Approximate values: calculated results with some random noise added.

Checked the approximate DFT (r2SCAN) E(Si site, interior of Si) − E(main interface site) for substitutional Bi on Ge or Si sites at the Si$_{0.5}$Ge$_{0.5}$/Si(110) interface (1.19×10¹⁴ atoms/cm²) (remark: the alloy is an ordered stand-in) and got about -0.04 eV.
We consider interstitial H at the In$_{0.5}$Al$_{0.5}$As/In$_{0.5}$Ga$_{0.5}$As(001) interface (1.44×10¹⁴ atoms/cm²), for which the approximate hybrid DFT (HSE06) energy difference, interfacial interstitial minus principal interface site is about 0.0 eV.
The entry for As replacing N at the interface between AlN and the GaN(0001) substrate (2.85×10¹⁴ atoms/cm²) records the approximate DFT (r2SCAN) energy change on moving the impurity from the main interface site to the N site in the second atomic layer of GaN as 0.00 eV.
Within approximate DFT (r2SCAN), the E(Si site, interior of Si) − E(main interface site) for Ge on (111) Si with Ga substitution for either Ge or Si at the interface (1.95×10¹⁴ atoms/cm²) comes to 0.6 eV.
The energy at the Ge site in bulk Si$_{0.75}$Ge$_{0.25}$ relative to the main interface site obtained with approximate hybrid DFT (HSE06) for Se in place of Ge or Si at the interface of Si0.75Ge0.25 on Si(110) (1.19×10¹⁴ per cm²) (remark: the alloy is an ordered stand-in) is about 0.0 eV.
For a system consisting of substitutional As on Ge or Si sites at the Si$_{0.5}$Ge$_{0.5}$/Ge(001) interface (1.55×10¹⁴ atoms/cm²) (remark: the alloy is an ordered stand-in), the approximate hybrid DFT (HSE06) energy change on moving the impurity from the main interface site to the Ge site in the second atomic layer of Si$_{0.5}$Ge$_{0.5}$ is about 0.0 eV.
Using approximate hybrid DFT (HSE06), we find that the energy difference, interfacial interstitial minus principal interface site for interstitial H at the In$_{0.5}$Ga$_{0.5}$P/GaAs(001) interface (1.56×10¹⁴ atoms/cm²) is about 0.0 eV.
If you need the relative energy of an interstitial in bulk silicon (main interface site as zero) for the Cl interstitial at the interface between Ge and the Si(001) substrate (1.69×10¹⁴ atoms/cm²) (remark: another sort of site lies lower), approximate DFT (r2SCAN) gives 0.03 eV.
Method: approximate hybrid DFT (HSE06); property: interstitial energy in the Si$_{0.75}$Ge$_{0.25}$ interior with respect to the main interface site; structure: the Si$_{0.75}$Ge$_{0.25}$/Si(110) heterojunction with Li incorporated interstitially at the interface (1.19×10¹⁴ atoms/cm²) (remark: the alloy is an ordered stand-in); value: 0.02 eV.
Property: energy at the In site in bulk In$_{0.5}$Ga$_{0.5}$As relative to the main interface site; system: Ge in place of Ga or In at the interface of In0.5Ga0.5As on InP(001) (1.43×10¹⁴ per cm²); approximate hybrid DFT (HSE06) value: about -0.03 eV.
Next is substitutional Te on Ge or Si sites at the Si$_{0.5}$Ge$_{0.5}$/Si(111) interface (1.95×10¹⁴ atoms/cm²) (remark: the alloy is an ordered stand-in), where approximate hybrid DFT (HSE06) puts the E(Si site, interior of Si) − E(main interface site) at about 0.1 eV.
Result for the Ge/Si$_{0.25}$Ge$_{0.75}$(001) heterojunction with an interfacial Ge or Si atom replaced by Sn (1.59×10¹⁴ atoms/cm²) (remark: the alloy is an ordered stand-in), approximate DFT (r2SCAN) level, energy at the Si site in bulk Si$_{0.25}$Ge$_{0.75}$ relative to the main interface site: about 0.1 eV.
